Surrogate-model predictions

| Formula | Theory | Work of separation [J/m²] |
|---|---|---|
| Fddd TiGe2(001) on Pm-3m RuAl(100) | ML-estimated r2SCAN+rVV10 | 5.15 |
| Pm-3m AuZn(110) on Fd-3m SrPd2(100) | ML-estimated r2SCAN+rVV10 | 2.56 |